# Values estimated by a neural network (not calculations)

ML-r2SCAN run on amorphous SiO2/HfO2 with an oxide layer of Be, at 3.6×10¹⁴ cations/cm² (remark: a learned potential made the glass; this method failed a lab check; the HfO2 is largely crystalline) finished: V_th shift = 0.05 V
ML-HSE06+SOC run on GaAs/Al0.875Ga0.125As0.9375P0.0625 heterojunction, coherently strained to (110)-oriented GaAs (remark: this method failed a lab check) finished: valence band discontinuity ΔE_v (positive if higher in GaAs) = 0.5 eV
ML-r²SCAN with hybrid band edges run on interface between a-In2Zn2O5 and monolayer MoS2 (remark: a learned potential made the glass; this method failed a lab check) finished: CBO (In2Zn2O5 relative to MoS2) = -0.4 eV
ML-HSE06+SOC run on InAs/In0.375Al0.625As0.375Sb0.625 heterojunction, coherently strained to (001)-oriented InAs0.8Sb0.2 (remark: this method failed a lab check) finished: conduction band discontinuity ΔE_c (positive if higher in In0.375Al0.625As0.375Sb0.625) = 1.1 eV
ML-r2SCAN run on NbTc [No. 221], (211) face finished: surface energy σ = 3.2 J/m²
ML-r²SCAN+rVV10 with HSE06 band edges run on TaC(100) contact to monolayer PtSe2 (remark: this method failed a lab check) finished: Schottky barrier to the conduction band = 0.6 eV
ML-r²SCAN+rVV10 with HSE06 band edges run on andalusite-structured Al2SiO5(101) with a Bi(0001) overlayer finished: Schottky barrier to the conduction band = 2.7 eV
ML-r2SCAN run on Ti6CuAl3 [P21/m] finished: plasma energy ħω_p = 1.6 eV
ML-r2SCAN run on Sr2SiGa2O7 [No. 113] finished: predicted energy gap = 4.3 eV
ML-r2SCAN run on HfN on AlGaN2(10-10) finished: interfacial energy = 0.0 J/m²
ML-HSE06 on a learned potential's paths run on RbCd(SCN)3 [P21/c], C migration by the vacancy mechanism, charge: 1, path: the easiest finished: diffusion barrier = 0.8 eV
ML-r²SCAN+rVV10 run on CsKZrZnSe4 [No. 31] finished: predicted energy gap = 2.2 eV
ML-r2SCAN run on ScIn2Ge3N7 [No. 63] (remark: without LO-TO splitting) finished: highest phonon wavenumber at q = 0 (without LO–TO splitting) = 851 cm^-1
ML-r²SCAN with HSE06 band edges run on WMoO6 [No. 38], point defect W_Mo, in the growth that favours it most (remark: further charges may be stable) finished: E_form (E_F at midgap) = 0.3 eV
ML-r2SCAN run on crystalline ReZr–a-ZrO2 interface (remark: a learned potential made the glass) finished: unrelaxed work of adhesion = 4.5 J/m²
ML-r²SCAN+rVV10 run on K4ScTaTe4Se2 [P-421c], at 300 K finished: lattice thermal conductivity κ_l in the absence of isotopic disorder = 0.4 W/mK
ML-HSE06+SOC run on Si0.0625Ge0.9375/Hg0.0625Zn0.9375Se heterojunction, coherently strained to (110)-oriented GaAs (remark: this method failed a lab check) finished: conduction band discontinuity ΔE_c (positive if higher in Hg0.0625Zn0.9375Se) = 0.0 eV
ML-r²SCAN with HSE06's shift run on silicon hafnium oxide glass (Hf/(Si+Hf) = 0.17) (remark: a learned potential made the glass; this method failed a lab check) finished: predicted optical band gap (Tauc) = 6.5 eV
ML-r2SCAN run on Ti8IrRu2 [P-1] finished: E_form = -0.5 eV/atom
ML-r²SCAN+U run on CrWF6 [No. 155] finished: E_form = -2.8 eV/atom
ML-r²SCAN+rVV10 run on RbAgGa2F8 [No. 147] finished: hole effective mass = 23 m₀
ML-r²SCAN+rVV10 run on Te0.79Ge0.09Si0.07Sb0.05 glass (remark: a learned potential made the glass) finished: Young's modulus = 19 GPa
ML-HSE06 run on Zn4O(AsO4)2 [No. 14], point defect I_O (remark: further charges may be stable) finished: acceptor level (-/0) above E_v = 3.2 eV
ML-DD-RSH-CAM run on Cs2MnAl(CN)6 [No. 225], point defect v_Mn (remark: further charges may be stable) finished: acceptor level (-/0) above E_v = 2.5 eV